Estimates for ideal, clean interfaces

[ML-r²SCAN+rVV10] P63/mmc Tm(10-10) on Pm-3m Cu3Au(111): work of separation = 3.1 J m-2